bilayer AuSe by ML-r²SCAN+rVV10 (remark: this method failed a lab check) → reversible work of separation per unit interface area 0.400 J m⁻²
bilayer GaSnTe by ML-r²SCAN+rVV10 (remark: this method failed a lab check) → reversible work of separation per unit interface area 0.243 J m⁻²
bilayer La2I5 by ML-r²SCAN+rVV10 (remark: this method failed a lab check) → reversible work of separation per unit interface area 0.222 J m⁻²
bilayer AcSiS by ML-r²SCAN+rVV10 (remark: this method failed a lab check) → reversible work of separation per unit interface area 0.328 J m⁻²
stack of two Cl monolayers by ML-r²SCAN+rVV10 (remark: this method failed a lab check) → reversible work of separation per unit interface area 0.248 J m⁻²
bilayer SbTeO4(OH) by ML-r²SCAN+rVV10 (remark: this method failed a lab check) → reversible work of separation per unit interface area 0.429 J m⁻²
bilayer HfS2 by ML-r²SCAN+rVV10 (remark: this method failed a lab check) → reversible work of separation per unit interface area 0.273 J m⁻²
bilayer TaNi2Se3 by ML-r²SCAN+rVV10 (remark: this method failed a lab check) → reversible work of separation per unit interface area 0.343 J m⁻²
bilayer Ti5Nb2Se4 by ML-r²SCAN+rVV10 (remark: this method failed a lab check) → reversible work of separation per unit interface area 0.485 J m⁻²
bilayer Cu3Se2O6Cl2 by ML-r²SCAN+rVV10 (remark: this method failed a lab check) → reversible work of separation per unit interface area 0.270 J m⁻²
bilayer MoCdSO6 by ML-r²SCAN+rVV10 (remark: this method failed a lab check) → reversible work of separation per unit interface area 0.452 J m⁻²
bilayer YAsS4 by ML-r²SCAN+rVV10 (remark: this method failed a lab check) → reversible work of separation per unit interface area 0.228 J m⁻²
bilayer LiAuI4 by ML-r²SCAN+rVV10 (remark: this method failed a lab check) → reversible work of separation per unit interface area 0.247 J m⁻²
bilayer CuTe2Cl by ML-r²SCAN+rVV10 (remark: this method failed a lab check) → reversible work of separation per unit interface area 0.329 J m⁻²
bilayer NbRuTe4 by ML-r²SCAN+rVV10 (remark: this method failed a lab check) → reversible work of separation per unit interface area 0.372 J m⁻²
bilayer CdC4N2H4I2 by ML-r²SCAN+rVV10 (remark: this method failed a lab check) → reversible work of separation per unit interface area 0.252 J m⁻²